| crystal | space group | method | energy separation of the spin-split valence bands [meV] |
|---|---|---|---|
| triclinic TlAuI$_{6}$ | P-1 | ML-r2SCAN + spin-orbit coupling | 0.00 |
| Tl2Sn(MoO4)2 | P21 | ML-r2SCAN + spin-orbit coupling | 1.92 |